Predictions of a model fitted to DFT for known or invented materials (not simulated directly).

We ran ML-DFT (r2SCAN) on Cs and S on each other's sites in Cs4Be4V4Se3S9 (P1) (charge: 0) and found that its close anti-site pair energy is 4.05 eV.
We ran ML-r2SCAN+rVV10 on iridium dissolved at low concentration in Mg (R-3m) and found that its heat of solution with respect to the pure elemental solute is -0.75 eV.
We ran ML-r2SCAN+rVV10 on Ba6N2Te3 (I4/mmm) and found that its hole effective mass is 0.90 m_e.
We ran ML-DFT (r2SCAN) on the (01-11) surface of AuZrI2 (P3m1) and found that its E<sub>surf</sub> is 0.03 J/m².
When R-3m NaTmS2(10-14) on P4mm BaTiO3(110) is calculated with ML-r2SCAN+rVV10 with HSE06 band edges (remark: 4f levels left out), the VBM of NaTmS<sub>2</sub> relative to BaTiO<sub>3</sub> is 2.06 eV.
We ran ML-r2SCAN with HSE06 band edges on YSn3 on BeTe(001) (remark: this method failed a lab check) and found that its electron barrier height is 1.47 eV.
We ran ML-r2SCAN with HSE06 band edges on Mg substituting for Al (MgAl) in silver aluminum sulfide Ag<sub>5</sub>AlS<sub>4</sub> (I-4) (optimal growth conditions for forming the defect) (remark: further charges may be stable) and found that its formation energy (E<sub>F</sub> = E<sub>g</sub>/2) is 0.39 eV.
When the Rh-Ir-Zn compound Rh<sub>2</sub>IrZn (P4/mmm) is calculated with ML-DFT (r2SCAN), the plasma energy ħω_p is 6.19 eV.
When P-3m1 Ti2O(0001) on P-6m2 WC(10-11), fit 2 is calculated with ML-r2SCAN+rVV10 (remark: this method failed a lab check), the ideal work of separation (W<sub>sep</sub>) is 5.17 J/m².
When a-Si–Sc–Al–O–N (18.7 at.% Si, 13.1 at.% Sc, 5.6 at.% Al, 57 at.% O and 5.6 at.% N) is calculated with ML-DFT (r2SCAN) (remark: a learned potential made the glass), the E<sub>form</sub> is -3.02 eV/atom.
When the (310) surface of Bi2CoFeS6 (P4mm) is calculated with ML-DFT (r2SCAN), the E<sub>surf</sub> is 0.35 J/m².
We ran ML-DFT (r2SCAN) on the sodium thallium lead bromide NaTlPb<sub>2</sub>Br<sub>6</sub> (R3) and found that its high-frequency dielectric constant ε<sub>∞</sub> (r2SCAN) is 4.20.
When the cesium potassium iron oxide Cs<sub>8</sub>K<sub>2</sub>Fe<sub>3</sub>O<sub>8</sub> (P2/c) is calculated with ML-r2SCAN+U and HSE06, the electronic part of the relative permittivity (ε<sub>el</sub>) is 3.25.
When K<sub>2</sub>Rb<sub>4</sub>Pu<sub>3</sub>Br<sub>12</sub>F<sub>6</sub> (Pc) is calculated with ML-hybrid DFT (HSE06), the estimated band-gap energy is 2.00 eV.
When CrP<sub>2</sub> on H-terminated diamond (100) is calculated with ML-r2SCAN with HSE06 band edges (remark: this method failed a lab check), the electron barrier height is 4.91 eV.
We ran ML-r2SCAN+rVV10 with HSE06 band edges on antisite Fe on the O sublattice (FeO) in copper iron oxide CuFeO<sub>2</sub> (I-42d) (remark: further charges may be stable) and found that its (0/1+) level relative to the valence band maximum is 1.04 eV.
We ran ML-r2SCAN with HSE06 band edges on LaRh<sub>3</sub> on F-terminated diamond (100) (remark: this method failed a lab check) and found that its electron barrier height is 0.51 eV.
When the Ba-Sr-Pt compound Ba<sub>8</sub>SrPt<sub>4</sub> (C2/m) is calculated with ML-DFT (r2SCAN), the plasma energy ħω_p is 1.78 eV.
We ran ML-r2SCANh on CdV8Rh15O32 (Cm) and found that its estimated band-gap energy is 0.93 eV.
When a-Hf<sub>26.7</sub>Ti<sub>4.4</sub>Al<sub>2.7</sub>O<sub>66.2</sub> is calculated with ML-DFT (r2SCAN) (remark: a learned potential made the glass), the ε<sub>s</sub> is 19.4.
When monolayer arsenene in contact with Ru (11-20) is calculated with ML-r2SCAN+rVV10 with HSE06 band edges (remark: this method failed a lab check), the electron barrier height is 1.05 eV.
When V and Cu on each other's sites in CuV2O6 (C2/m) (charge: 0) is calculated with ML-DFT (r2SCAN), the close anti-site pair energy is 2.38 eV.
We ran ML-DFT (r2SCAN) on the thulium vanadium germanide Tm<sub>9</sub>V<sub>10</sub>Ge<sub>10</sub> (Immm) and found that its formation enthalpy is -0.69 eV/atom.
We ran an ML model of the study of a defect (r2SCAN, against HSE06's band edges) on Ta on P's site in MgP2 (Pna21) (remark: further charges may be stable) and found that its defect formation energy E<sub>f</sub> (E<sub>F</sub> at midgap, most favorable chemical potentials) is 5.18 eV.
When a (110)-oriented surface of Ta<sub>4</sub>SiB<sub>5</sub> (Cmcm) is calculated with ML-RPBE, the E<sub>ads</sub>(H) from RPBE is -0.43 eV.
We ran ML-DFT (r2SCAN) on the Cu-Pd-Al compound Cu<sub>5</sub>PdAl<sub>2</sub> (Pbam) and found that its plasma energy ħω_p is 6.91 eV.
We ran ML-hybrid DFT (HSE06) on the gadolinium zinc oxide GdZn<sub>2</sub>O<sub>4</sub> (C2/c) and found that its electronic part of the relative permittivity (ε<sub>el</sub>) is 4.29.
When Si substituting for Al (SiAl) in copper mercury aluminum selenide CuHg<sub>2</sub>AlSe<sub>4</sub> (I-4) (optimal growth conditions for forming the defect) is calculated with ML-r2SCAN+rVV10 with HSE06 band edges (remark: further charges may be stable), the formation energy (E<sub>F</sub> = E<sub>g</sub>/2) is -0.04 eV.
When a-Zn–O–N (55.5 at.% Zn, 22.7 at.% O and 21.8 at.% N) is calculated with ML-DFT (r2SCAN) (remark: a learned potential made the glass), the ε<sub>s</sub> is 14.1.
We ran ML-DFT (r2SCAN) on iodine in copper at 550 K and found that its free energy of solute segregation to grain boundaries is -1.29 eV.
We ran ML-DFT (r2SCAN) on amorphous SiO<sub>2</sub>/HfO<sub>2</sub> with a mixed-oxide dipole layer (50% Tb, 50% V) (remark: a learned potential made the glass; this method failed a lab check; the HfO2 is largely crystalline) and found that its threshold voltage shift ΔV<sub>th</sub> is -0.234 V.
We ran ML-r2SCAN+rVV10 with HSE06 band edges on the cubic KCl (100)/hexagonal InTe (0001) heterojunction and found that its VBM of KCl relative to InTe is -2.23 eV.